Properties predicted by machine learning for materials that may not exist:

When CaCN₂(11-20) [R-3m] contacted by TiN(100) [Fm-3m], fit 3 is calculated with ML-r²SCAN+rVV10 with HSE06 band edges (remark: this method failed a lab check), the Schottky barrier to the conduction band is 1.72 eV.
When a NbPd₃ contact to ZnTe(001) is calculated with ML-r2SCAN meta-GGA, the energy per unit interface area is 0.75 J m⁻².
We ran ML-r²SCAN+U on LaInMo₂O₈ in P-3m1 and found that its electron effective mass m* is 1.94 m₀.
We ran ML-r2SCAN meta-GGA on ordered PtIn₀.₅Ga₀.₅ in Pmmn and found that its Drude plasma energy ħΩ_p is 6.49 eV.